{"compound": "Th₂Ti₁₂Bi₃N", "space_group": "I4/mmm, No. 139", "method": "ML-r2SCAN meta-GGA", "reflection dip wavelength λ_dip [nm]": 486}
{"compound": "AuNbVGa", "space_group": "F-43m", "method": "ML-r2SCAN meta-GGA", "reflection dip wavelength λ_dip [nm]": 590}
{"compound": "Ca₂MoCu", "space_group": "Fm3̄m, No. 225", "method": "ML-r2SCAN meta-GGA", "reflection dip wavelength λ_dip [nm]": 481}
{"compound": "NaSrMg₁₂Rh₂", "space_group": "P2₁/c, No. 14", "method": "ML-r2SCAN meta-GGA", "reflection dip wavelength λ_dip [nm]": 533}